Estimates from a network trained on simulations for real and hypothetical materials.

Task: estimate the ML-r²SCAN+rVV10 result for the (111) surface of K2O (Fm-3m).
Answer: VBM depth below vacuum 1.98 eV

Q: What does ML-r2SCAN meta-GGA give for the (20-1) face of HfSn3O8 (P2/m)?
A: The VBM depth below vacuum is 7.76 eV.

Task: estimate the ML-r2SCAN meta-GGA result for the (20-1) face of MgB2C3 (C2/c).
Answer: VBM depth below vacuum 4.10 eV

Q: What does ML-r2SCAN meta-GGA give for the (0001) face of Cd8Os3Nb5O28 (R-3m)?
A: The VBM depth below vacuum is 5.68 eV.

Q: What does ML-r²SCAN+rVV10 give for the (001) surface of SbBO4 (P21/m)?
A: The VBM depth below vacuum is 8.15 eV.

Q: What does ML-r2SCAN meta-GGA give for the (001) face of Lu2Mg3O6 (C2/c)?
A: The VBM depth below vacuum is 5.46 eV.

Task: estimate the ML-r2SCAN meta-GGA result for the (100) face of Ba3SiTe5 (I4/mcm).
Answer: VBM depth below vacuum 4.40 eV

Task: estimate the ML-r²SCAN+rVV10 result for the (311) face of KBaRhF6 (F-43m).
Answer: VBM depth below vacuum 5.39 eV

Q: What does ML-r²SCAN+rVV10 give for the (101) surface of Cu2CdSnTe2Se2 (C2)?
A: The VBM depth below vacuum is 5.10 eV.

Q: What does ML-r2SCAN meta-GGA give for the (0001) face of SrCa3AlIn3Te7 (P-3m1)?
A: The VBM depth below vacuum is 4.39 eV.

Q: What does ML-r²SCAN+rVV10 give for the (010) face of Tl3In2I5(IH)5 (Pnma)?
A: The VBM depth below vacuum is 6.26 eV.

Q: What does ML-r2SCAN meta-GGA give for the (110) face of BaMn3S4 (I-42d)?
A: The VBM depth below vacuum is 4.93 eV.

Q: What does ML-r²SCAN+U give for the (10-10) face of CaNiOTe (P63mc)?
A: The VBM depth below vacuum is 4.80 eV.

Q: What does ML-r²SCAN+rVV10 give for the (20-1) face of TaOF2Cl (C2/m)?
A: The VBM depth below vacuum is 8.95 eV.

Q: What does ML-r²SCAN+U give for the (10-11) face of Cs2CeTe3O12 (R-3m)?
A: The VBM depth below vacuum is 5.10 eV.

Q: What does ML-r²SCAN+rVV10 give for the (011) face of Te2S (Pm)?
A: The VBM depth below vacuum is 5.26 eV.